Machine-learning estimates, not calculations

Compound; Theory; Remark; Ideal work of separation [J/m^2]
Ba2OTe(001) deposited on Gd2Ti2O7(100); ML-predicted r2SCAN+rVV10; -; 0.66
R-3m Bi2Te3(0001) on Fd-3m Si(110); ML-predicted r2SCAN+rVV10; -; 0.77
Fm-3m Ir(100) on P42/m La2Pd2O5(100); ML-predicted r2SCAN+rVV10; this method failed a lab check: work of separation; 1.7
TiAlN2(110) [rock salt (100)] deposited on hexagonal CuAlO2(10-10); ML-predicted r2SCAN+rVV10; this method failed a lab check: work of separation; 1.57
Ti(0001) on a Sn-terminated 211 MAX-type Ti2SnC(0001) substrate; ML-predicted r2SCAN+rVV10; this method has passed no lab check, and failed one on pairs that react; 3.6
RuB2(110) deposited on K2MgH4(001); ML-predicted r2SCAN+rVV10; this method failed a lab check: work of separation; 0.76
Pt(111) deposited on Cr3C(001); ML-predicted r2SCAN+rVV10; -; 5.82
Pm-3n V3Ge(111) on Pm-3m LiTl(100); ML-predicted r2SCAN+rVV10; -; 2.29